Machine-learning estimates, not calculations

Fm-3m ScS(100) on P63/mmc Ti(0001) by ML-estimated r²SCAN+rVV10 → work of separation 2.34 J/m²
MnAl(001) on a CaTiO₃(010) substrate by ML-estimated r²SCAN+rVV10 (remark: this method failed a lab check: work of separation) → work of separation 2.43 J/m²
K(110)/NiSi₂(111) by ML-estimated r²SCAN+rVV10 (remark: this method has passed no lab check, and failed one on pairs that react) → work of separation 1.16 J/m²
Ni₂B(101) on a Ti(0001) substrate by ML-estimated r²SCAN+rVV10 → work of separation 5.34 J/m²
tetragonal MoO₂(101) on a GaF₃(0001) substrate by ML-estimated r²SCAN+rVV10 (remark: this method failed a lab check: work of separation) → work of separation 1.65 J/m²
TiAl₃(001) on a SrPd₅(0001) substrate by ML-estimated r²SCAN+rVV10 → work of separation 5.09 J/m²
Fd-3m LuRh2(111) on Pm-3m NdCd(111) by ML-estimated r²SCAN+rVV10 → work of separation 3.98 J/m²
CoCr₂O₄(110) on a cubic CdS(110) substrate by ML-estimated r²SCAN+rVV10 → work of separation 1.17 J/m²